Crystal; Symmetry; System; Theory; E_f (close antisite pair) [eV]
orthorhombic Sc3SiC; Cmcm, no. 63; Si_Sc + Sc_Si antisite pair, charge: 0; ML-r²SCAN; 4.78
orthorhombic Y3Ga3Si (yttrium gallium silicide); Imm2, no. 44; Si_Y + Y_Si antisite pair, charge: 0; ML-r²SCAN; 4.40
trigonal ordered Sr0.5Ca0.5Zn; P-3m1, no. 164; Sr_Ca + Ca_Sr antisite pair, charge: 0; ML-r2SCAN+rVV10; 0.05
monoclinic Y5InN6 (yttrium indium nitride); C2/m, no. 12; In_Y + Y_In antisite pair, charge: 0; ML-r²SCAN; 0.89
orthorhombic V3B8 (vanadium boride); Fmmm, no. 69; B/V site exchange, charge: 0; ML-r²SCAN; 6.03
monoclinic In3MoO7 (indium molybdenum oxide); P21, no. 4; In_Mo + Mo_In antisite pair, charge: 0; ML-r2SCAN+U; 0.82
monoclinic Ca-Au-Al compound Ca8Au2Al; C2/m, no. 12; Au_Al + Al_Au antisite pair, charge: 0; ML-r²SCAN; 0.16
TlInTe2; I-42d; Tl and In on each other's sites, charge: 0; ML-r2SCAN+rVV10; 1.04
orthorhombic Ta-Ir-Pd compound TaIr10Pd; Cmmm, no. 65; Ta_Ir + Ir_Ta antisite pair, charge: 0; ML-r2SCAN+rVV10; 0.37
orthorhombic V5CP2; Pbam, no. 55; P_C + C_P antisite pair, charge: 0; ML-r²SCAN; 2.14
Sr3MnVO9; P63mc; Mn and V on each other's sites, charge: 0; ML-r2SCAN+U; 1.13
Ca2Pt2In; Immm; Pt and In on each other's sites, charge: 0; ML-r²SCAN; 1.44
orthorhombic Pr3Pd6B5 (praseodymium palladium boride); Pmmn, no. 59; Pd_B + B_Pd antisite pair, charge: 0; ML-r²SCAN; 1.31
rhombohedral LiLa2C14N6F13; R3, no. 146; Li_La + La_Li antisite pair, charge: 0; ML-r²SCAN; 2.29
cubic La-Au-Zn compound LaAuZn2; F-43m, no. 216; Au_La + La_Au antisite pair, charge: 0; ML-r²SCAN; 1.36
orthorhombic In-Pd compound InPd; Pmma, no. 51; Pd_In + In_Pd antisite pair, charge: 0; ML-r²SCAN; 1.75